Predictions of a model fitted to DFT for known or invented materials:

[ML-r2SCAN+rVV10 with HSE06 band edges] KBr(110)/Ba2NF(10-14) heterojunction: valence-band offset (KBr minus Ba2NF) = -3.49 eV
[ML-r2SCAN] amorphous Si0.72La0.2Ta0.08Ox (remark: a learned potential made the glass): ΔE_form = -3.08 eV/atom
[ML-r2SCAN] amorphous Ga93Sc7 oxynitride with 35% N (remark: a learned potential made the glass): ΔE_form = -1.74 eV/atom
[ML-r2SCAN] Sn3AuLa2 in Fmmm, no. 69, neutral Sn vacancy defect, Sn-rich: E_f = 0.93 eV
[ML-r2SCAN] (21-30)-oriented Au3Pd2Y surface in P6/mmm, no. 191: surface energy σ = 1.22 J m⁻²
[ML-r2SCAN+U] CrSrTeO6 in C2, no. 5: ΔHf = -2.08 eV/atom
[ML-r2SCAN] Y2CaSrO8 in P-3m1, no. 164: mh* = 2.24 m₀
[ML-r2SCAN+rVV10] (001)-oriented PtLaCa surface in Pnma, no. 62: work function φ = 2.68 eV
[ML-r2SCAN with HSE06 band edges] LaNi3 in contact with Ge(001) (remark: this method failed a lab check): Schottky barrier Φn = 0.31 eV
[ML-r2SCAN] SnAs2O7 in P-1, (001) surface, from the bulk band edges: VBM depth below vacuum = 9.08 eV
[ML-r2SCAN+rVV10 with HSE06 band edges] LuLi3P2 in P-3m1, no. 164, P self-interstitial, in the growth that favours it most (remark: further charges may be stable): formation energy with the Fermi level at midgap = 2.82 eV
[ML-r2SCAN] In2MgSiN4 in I-42m, no. 121, pair of In_Mg and Mg_In antisite defects, charge: 0: defect formation energy E_form of a closely spaced antisite pair = 0.23 eV
[ML-r2SCAN] Co2Ga2CaO7 in Cmcm, no. 63: ε(0) = 10.9
[ML-r2SCAN+rVV10] (110)-oriented SnSeS surface in I2_12_12_1, no. 24: VBM depth below vacuum = 6.15 eV
[ML-r2SCAN+rVV10] PdZrGe in Pnma, no. 62: ΔHf = -0.97 eV/atom
[ML-r2SCAN] Pt2PdBa6 in P-3m1, no. 164, pair of Pt_Ba and Ba_Pt antisite defects, charge: 0: defect formation energy E_form of a closely spaced antisite pair = 3.83 eV